Learned estimates of DFT results for real and hypothetical materials (not first-principles results).

ML-DFT (r2SCAN) run on Cu2HfSe2S (space group C2/m) finished: predicted band gap = 0.9 eV
ML-DFT (r2SCAN) run on Zr₄MoZn₃ (space group Im-3m) finished: predicted band gap = 0.0 eV